{"formula": "non-crystalline (SnO2)0.849(Al2O3)0.048(ZnO)0.075(In2O3)0.027", "xc": "ML-r2SCAN meta-GGA", "remark": "a learned potential made the glass", "ε(0)": 14.3}
{"formula": "non-crystalline (SiO2)0.75(Al2O3)0.136(ZnO)0.114", "xc": "ML-r2SCAN meta-GGA", "remark": "a learned potential made the glass", "ε(0)": 5.10}
{"formula": "non-crystalline (TeO2)0.62(GeO2)0.171(TiO2)0.139(Al2O3)0.07", "xc": "ML-r2SCAN meta-GGA", "remark": "a learned potential made the glass", "ε(0)": 16.2}
{"formula": "non-crystalline (SiO2)0.648(TeO2)0.235(Al2O3)0.117", "xc": "ML-r2SCAN meta-GGA", "remark": "a learned potential made the glass", "ε(0)": 6.12}
{"formula": "non-crystalline (SiO2)0.85(ZrO2)0.15", "xc": "ML-r2SCAN meta-GGA", "remark": "a learned potential made the glass", "ε(0)": 4.92}
{"formula": "amorphous Al79Y21 oxide", "xc": "ML-r2SCAN meta-GGA", "remark": "a learned potential made the glass", "ε(0)": 10.6}
{"formula": "non-crystalline (TiO2)0.68(HfO2)0.32", "xc": "ML-r2SCAN meta-GGA", "remark": "a learned potential made the glass", "ε(0)": 26.3}
{"formula": "non-crystalline (In2O3)0.43(SnO2)0.281(WO3)0.237(Ga2O3)0.052", "xc": "ML-r2SCAN meta-GGA", "remark": "a learned potential made the glass", "ε(0)": 15.9}
{"formula": "non-crystalline (B2O3)0.409(SiO2)0.485(P2O5)0.106", "xc": "ML-r2SCAN meta-GGA", "remark": "a learned potential made the glass", "ε(0)": 3.77}
{"formula": "non-crystalline Ga28As26Sb46", "xc": "ML-r2SCAN meta-GGA", "remark": "a learned potential made the glass", "ε(0)": 26.1}
{"formula": "non-crystalline Si19B10C50H21 (at.%, 2.359 g/cm3)", "xc": "ML-r2SCAN meta-GGA", "remark": "a learned potential made the glass", "ε(0)": 9.9}
{"formula": "non-crystalline As3P13Se84", "xc": "ML-r2SCAN meta-GGA", "remark": "a learned potential made the glass", "ε(0)": 9.6}
{"formula": "amorphous Te63Pb25Al12 oxide", "xc": "ML-r2SCAN meta-GGA", "remark": "a learned potential made the glass", "ε(0)": 19.2}
{"formula": "non-crystalline (WO3)0.693(Ta2O5)0.307", "xc": "ML-r2SCAN meta-GGA", "remark": "a learned potential made the glass", "ε(0)": 14.7}
{"formula": "non-crystalline (Nb2O5)0.76(Bi2O3)0.24", "xc": "ML-r2SCAN meta-GGA", "remark": "a learned potential made the glass", "ε(0)": 26.4}
{"formula": "non-crystalline (SiO2)0.846(Ta2O5)0.099(ZrO2)0.055", "xc": "ML-r2SCAN meta-GGA", "remark": "a learned potential made the glass", "ε(0)": 5.60}
{"formula": "non-crystalline (Ta2O5)0.392(Al2O3)0.208(SiO2)0.304(TiO2)0.096", "xc": "ML-r2SCAN meta-GGA", "remark": "a learned potential made the glass", "ε(0)": 11.2}
{"formula": "amorphous Al54Na29Si17 oxide", "xc": "ML-r2SCAN meta-GGA", "remark": "a learned potential made the glass", "ε(0)": 6.89}
{"formula": "non-crystalline Si0.47B0.25Hf0.2W0.08O0.858N0.731", "xc": "ML-r2SCAN meta-GGA", "remark": "a learned potential made the glass", "ε(0)": 8.9}
{"formula": "amorphous Si53Al18Lu15Ti14 oxide", "xc": "ML-r2SCAN meta-GGA", "remark": "a learned potential made the glass", "ε(0)": 7.31}
{"formula": "non-crystalline (TeO2)0.59(WO3)0.41", "xc": "ML-r2SCAN meta-GGA", "remark": "a learned potential made the glass", "ε(0)": 22.2}
{"formula": "amorphous Te69Sb23Ga8 oxide", "xc": "ML-r2SCAN meta-GGA", "remark": "a learned potential made the glass", "ε(0)": 18.9}
{"formula": "amorphous Sb10As11P15In64", "xc": "ML-r2SCAN meta-GGA", "remark": "a learned potential made the glass", "ε(0)": 27.4}
{"formula": "a-Zr-Hf-Y-O-N (cation ratio Zr:Hf:Y = 47:36:17, N/(N+O) = 0.2)", "xc": "ML-r2SCAN meta-GGA", "remark": "a learned potential made the glass", "ε(0)": 23.7}